Estimates for ideal, clean interfaces

Formula & Functional & Remark & Work of separation [J/m²] \\
\hline
CoSi$_2$ (110) [Fm$\bar{3}$m]/Ti$_2$InN (0001) [P6$_3$/mmc] junction & ML-predicted r²SCAN+rVV10 & - & 4.8 \\
AgMg (110)/Y$_2$SiO$_5$ (001) interface & ML-predicted r²SCAN+rVV10 & this method failed a lab check: a work of adhesion's change between two substrates & 0.9 \\
LaTaO$_4$ (001) [P2$_1$/c]/CuInS$_2$ (110) [I$\bar{4}$2d] junction & ML-predicted r²SCAN+rVV10 & - & 0.9 \\
InSb (100) [F$\bar{4}$3m]/Ag$_2$GeS$_3$ (110) [Cmc2$_1$] junction & ML-predicted r²SCAN+rVV10 & - & 0.9 \\
PaIr$_3$ (100) [Pm$\bar{3}$m]/Co$_2$AlSi$_2$ (0001) [P$\bar{3}$m1] junction & ML-predicted r²SCAN+rVV10 & - & 4.7 \\
RbI (100) [Fm$\bar{3}$m]/GeSe (001) [Pnma] junction & ML-predicted r²SCAN+rVV10 & - & 0.2 \\
VRh$_3$ (110) [Pm$\bar{3}$m]/TiSi$_2$ (021) [Cmcm] junction & ML-predicted r²SCAN+rVV10 & - & 4.9 \\
Ca (001)/rutile-type GeO$_2$ (100) interface & ML-predicted r²SCAN+rVV10 & this method failed a lab check: a work of adhesion's change between two substrates & 2.4 \\
Pb (111)/NaTaO$_3$ (010) interface & ML-predicted r²SCAN+rVV10 & this method failed a lab check: a work of adhesion's change between two substrates & 0.5 \\
SiTe$_2$ (01$\bar{1}$1) [P$\bar{3}$m1]/Sc$_3$InN (110) [Pm$\bar{3}$m] junction & ML-predicted r²SCAN+rVV10 & - & 2.1 \\
Ti (0001) [P6$_3$/mmc]/MgCu$_2$ (100) [Fd$\bar{3}$m] junction & ML-predicted r²SCAN+rVV10 & - & 3.4 \\
PdAs$_2$ (100) [Pa$\bar{3}$]/Ir$_3$Si (001) [I4/mcm] junction & ML-predicted r²SCAN+rVV10 & - & 3.2 \\
Th (100) [Fm$\bar{3}$m]/Pd$_3$S (111) [Cmcm] junction & ML-predicted r²SCAN+rVV10 & - & 4.3 \\
Sc$_5$Ge$_3$ (0001) [P6$_3$/mcm]/SnTe (111) [Fm$\bar{3}$m] junction & ML-predicted r²SCAN+rVV10 & this method failed a lab check: work of separation & 2.1 \\
Cmcm SrSn(010) on Pm-3n Mo3Si(110) & ML-predicted r²SCAN+rVV10 & - & 1.8 \\
F-43m SiC(110) on Fm-3m NaI(110) & ML-predicted r²SCAN+rVV10 & - & 0.7 \\
P63/mmc Mg(10-10) on Fd-3m YIr2(111) & ML-predicted r²SCAN+rVV10 & - & 2.9 \\
P213 RhSi(100) on P3221 SiO2(10-11) & ML-predicted r²SCAN+rVV10 & this method failed a lab check: work of separation & 2.1 \\
NaErS$_2$ (0001) [R$\bar{3}$m]/TeO$_2$ (110) [P4$_1$2$_1$2] junction & ML-predicted r²SCAN+rVV10 & - & 1 \\
Co$_2$FeSi (110) [Fm$\bar{3}$m]/PaAs (100) [Fm$\bar{3}$m] junction & ML-predicted r²SCAN+rVV10 & - & 2.9 \\
Fddd SrN6(011) on Fm-3m Mg2Sn(110) & ML-predicted r²SCAN+rVV10 & - & 0.6 \\
Im-3m Fe(100) on Fm-3m Ba2MgWO6(100) & ML-predicted r²SCAN+rVV10 & this method failed a lab check: work of separation & 3.1 \\
Sr (10$\bar{1}$1) [P6$_3$/mmc]/Ti$_3$InN (100) [Pm$\bar{3}$m] junction & ML-predicted r²SCAN+rVV10 & - & 1.4 \\
HfGeTe$_4$ (010) [Cmc2$_1$]/SrZn$_2$P$_2$ (0001) [P$\bar{3}$m1] junction & ML-predicted r²SCAN+rVV10 & - & 0.3 \\
HfC (100) [Fm$\bar{3}$m]/Pt$_2$Si$_3$ (0001) [P6$_3$/mmc] junction & ML-predicted r²SCAN+rVV10 & - & 2.9 \\
WC (11$\bar{2}$0) [P$\bar{6}$m2]/Cr (110) [Im$\bar{3}$m] junction & ML-predicted r²SCAN+rVV10 & - & 4.5 \\
B (01$\bar{1}$2) [R$\bar{3}$m]/BiVO$_4$ (010) [Pbcn] junction & ML-predicted r²SCAN+rVV10 & - & 2.8 \\
CdS (110) [F$\bar{4}$3m]/BiInO$_3$ (010) [Pna2$_1$] junction & ML-predicted r²SCAN+rVV10 & - & 1.2 \\
NiAl (111) [Pm$\bar{3}$m]/Pd$_2$Si (0001) [P$\bar{6}$2m] junction & ML-predicted r²SCAN+rVV10 & - & 3.4 \\
Fe$_3$O$_4$ (111) [Fd$\bar{3}$m]/CrB (021) [Cmcm] junction & ML-predicted r²SCAN+rVV10 & - & 4.4 \\
Al (100) [Fm$\bar{3}$m]/TiTc (111) [Pm$\bar{3}$m] junction & ML-predicted r²SCAN+rVV10 & - & 4.9 \\
ThSe (100) [Fm$\bar{3}$m]/CaS (100) [Fm$\bar{3}$m] junction & ML-predicted r²SCAN+rVV10 & this method failed a lab check: work of separation & 1 \\